Compound, Space group, Case, Functional, γ_surf [J/m2]
CaCu2Hg5AsPd6(111) slab, P4/mmm, -, ML-r2SCAN, 0.83
Rb2Li2Hf2Ga2PoSe10(010) slab, Cmcm, -, ML-r2SCAN+rVV10, 0.27
Na2MgF4, Ama2, (011) surface, ML-r2SCAN, 0.58
Sm3Fe2Zn3(130) slab, Cmcm, -, ML-r2SCAN, 1.13
CaTa6O16, Pm, (001) surface, ML-r2SCAN, 1.11
Sc3Rh4Cd(01-18) slab, R-3m, -, ML-r2SCAN, 1.75
Sr7PtSn8O24, P4mm, (111) surface, ML-r2SCAN, 1.35
Y3InSe6(010) slab, Cmc21, -, ML-r2SCAN, 0.60
Ba2Pt3Ge5, Ibam, (110) surface, ML-r2SCAN, 0.75
LuIr4Si2(001) slab, Cmc21, -, ML-r2SCAN, 2.24
LaRh2V10(010) slab, Cmcm, -, ML-r2SCAN, 1.99
CsLaPo2, R-3m, (10-11) surface, ML-r2SCAN, 0.33
MgGeTeO6(0001) slab, P-31c, -, ML-r2SCAN+U, 0.98
BaRh2Ga5(010) slab, Immm, -, ML-r2SCAN, 0.97
AlAsO4, Cmmm, (010) surface, ML-r2SCAN, 0.69
Cs2NaLuMg2F10, I41/a, (101) surface, ML-r2SCAN+rVV10, 0.64
CoAu7As16, P1, (102) surface, ML-r2SCAN, 0.48
Hf5ScSi4(110) slab, P4/m, -, ML-r2SCAN+rVV10, 2.40
Ti2CoSi2(10-1) slab, C2/m, -, ML-r2SCAN, 2.22
BeThN2(150) slab, Cmcm, -, ML-PBEsol, 1.31
Sr2Ir(331) slab, Fm-3m, -, ML-r2SCAN, 0.54
C9H24Cl2N2O, P-1, (010) surface, ML-r2SCAN, 0.09
Sr2Pt3Ge5(130) slab, Ibam, -, ML-r2SCAN, 0.88
Sc3V2Si3(10-10) slab, P63/mcm, -, ML-r2SCAN, 1.88